Estimated by a model fitted to DFT

According to ML-HSE06, Pd migration by the interstitial mechanism in Sc2O3 in Ia-3 (bixbyite, charge +2) has a migration barrier of 2 eV.
According to surrogate r2SCAN, Sn migration by the interstitial mechanism in GaSb in F-43m (zinc-blende, charge +1) has a migration barrier of 0.93 eV.
At the ML-r2SCAN level, P migration by the interstitial mechanism in SiC in F-43m (3C, charge -1) shows a migration barrier of 1.7 eV.
According to ML-predicted HSE06, diffusion of the P_O-V_O complex in zircon-type HfSiO4 in I4_1/amd, #141 (1+ charge state) has a migration barrier of 2.56 eV.
At the ML-predicted r2SCAN level, Pt hopping between interstitial positions in zinc-blende BN in F-43m, #216 (neutral charge state) shows a migration barrier of 1.47 eV.
At the ML-predicted r2SCAN level, Ge migration by the vacancy mechanism in Ir in Fm-3m (fcc, on Ir's site, paired with a vacancy of Ir) shows a migration barrier of 2.12 eV.
At the surrogate r2SCAN level, O migration by the vacancy mechanism in Nb in Im-3m (bcc, on Nb's site, paired with a vacancy of Nb) shows a migration barrier of 0.99 eV.
According to ML-r2SCAN, Ge migration by the vacancy mechanism in BAs in F-43m (zinc-blende, on B's site, paired with a vacancy of B, charge -1) has a migration barrier of 3.59 eV.
According to ML-r2SCAN, diffusion of the Sb_Co-V_Co complex in hcp Co in P6_3/mmc, #194 has a migration barrier of 0.93 eV.
At the ML-predicted HSE06 level, C migration by the interstitial mechanism in ZnO in P63mc (wurtzite, charge 0) shows a migration barrier of 1.63 eV.
At the surrogate r2SCAN level, Sn hopping between interstitial positions in tetragonal ZrO2 in P4_2/nmc, #137 (2+ charge state) shows a migration barrier of 1.76 eV.
According to ML-r2SCAN, W hopping between interstitial positions in rhombohedral TaLiO3 in R3c, #161 (1+ charge state) has a migration barrier of 1.81 eV.
At the ML-predicted r2SCAN level, Pd hopping between interstitial positions in bulk 2H-WSe2 in P6_3/mmc, #194 (1+ charge state) shows a migration barrier of 0.8 eV.
According to surrogate HSE06, In hopping between interstitial positions in CdTe (3+ charge state) has a migration barrier of 1.15 eV.
According to surrogate HSE06, diffusion of the Nb_Y-V_Y complex in bixbyite Y2O3 in Ia-3, #206 (1- charge state) has a migration barrier of 3.3 eV.
According to ML-estimated r2SCAN, N hopping between interstitial positions in fluorite-type CaF2 in Fm-3m, #225 (neutral charge state) has a migration barrier of 0.61 eV.
At the ML-HSE06 level, Ta hopping between interstitial positions in GaP (4+ charge state) shows a migration barrier of 2.2 eV.
According to ML-predicted HSE06, Si hopping between interstitial positions in bulk 2H-WS2 in P6_3/mmc, #194 (2+ charge state) has a migration barrier of 1.26 eV.
At the ML-HSE06 level, Ge hopping between interstitial positions in ZnSe (neutral charge state) shows a migration barrier of 0.68 eV.
At the estimated r2SCAN level, Ta hopping between interstitial positions in Si (1- charge state) shows a migration barrier of 2.17 eV.
At the ML-HSE06 level, diffusion of the N_O-V_O complex in polar orthorhombic HfO2 in Pca2_1, #29 (1- charge state) shows a migration barrier of 2.9 eV.
At the ML-estimated HSE06 level, diffusion of the La_Al-V_Al complex in AlAs (3- charge state) shows a migration barrier of 2.37 eV.
According to estimated r2SCAN, Al hopping between interstitial positions in zircon-type ZrSiO4 in I4_1/amd, #141 (1+ charge state) has a migration barrier of 1.38 eV.
According to ML-predicted r2SCAN, Pd hopping between interstitial positions in rhombohedral AlLaO3 in R-3c, #167 (neutral charge state) has a migration barrier of 1.23 eV.
At the ML-r2SCAN level, Hf hopping between interstitial positions in ZnTe (1+ charge state) shows a migration barrier of 1.6 eV.
According to ML-HSE06, Fe hopping between interstitial positions in corundum Al2O3 in R-3c, #167 (neutral charge state) has a migration barrier of 1.99 eV.
At the ML-r2SCAN level, C hopping between interstitial positions in cuprite Cu2O in Pn-3m, #224 (2+ charge state) shows a migration barrier of 0.99 eV.
According to ML-predicted r2SCAN, F hopping between interstitial positions in α-quartz SiO2 in P3_221, #154 (1+ charge state) has a migration barrier of 1.1 eV.
At the estimated r2SCAN level, Fe hopping between interstitial positions in GaAs (neutral charge state) shows a migration barrier of 0.54 eV.
At the surrogate HSE06 level, Ag migration by the interstitial mechanism in MgO in Fm-3m (rock-salt, charge +2) shows a migration barrier of 0.8 eV.
According to surrogate HSE06, vanadium migration by the interstitial mechanism in Ga2O3 in C2/m (β-phase, charge +5) has a migration barrier of 1.18 eV.
At the estimated r2SCAN level, Mn hopping between interstitial positions in ordered ferroelectric ZrHfO4 in Pc, #7 (1+ charge state) shows a migration barrier of 2.11 eV.